Calculated results with some random noise added

{"formula": "4H-SiC", "case": "B occupying one Si site with an extra O atom between lattice sites as its nearest neighbour", "xc": "approximate HSE06", "remark": "B_Si–O_i can rearrange into a lower defect", "fixed-charge binding energy (q = 0) [eV]": 2.29}
{"formula": "monoclinic HfO2", "sg": "P21/c", "case": "1NN complex of O at an interstitial site with an interstitial O atom", "xc": "approximate HSE06", "remark": "O_i–O_i(0) is lower with its parts further apart", "E_B (neutral) [eV]": 0.19}